ML-r2SCAN meta-GGA gives CaPdO3 (C2) a predicted band gap of 1.30 eV.

ML-r2SCAN+rVV10 predicts that Nb2Al8Bi7TeP20 (C2/m) has a predicted band gap of 0.00 eV.